CaS3 (space group Aea2) by ML-r²SCAN+rVV10 → max. phonon frequency 508 1/cm
BaCo2O4 (space group I41/a) by ML-DFT (r2SCAN) → max. phonon frequency 699 1/cm
CaIn2O4 (space group No. 62) by ML-DFT (r2SCAN) → max. phonon frequency 647 1/cm
Cl2Mg2Te (space group No. 166) by ML-r²SCAN+rVV10 → max. phonon frequency 352 1/cm